Machine-learning estimates, not calculations

[ML-r²SCAN+rVV10] orthorhombic Ir2Si (100) on top of cubic AlAs (110) (remark: this method failed a lab check: work of separation): work of separation W_sep = 3.04 J m-2
[ML-r²SCAN+rVV10] β-Mn-type Mo3Al2C (110) on top of C40 TaGe2 (10-10): work of separation W_sep = 3.53 J m-2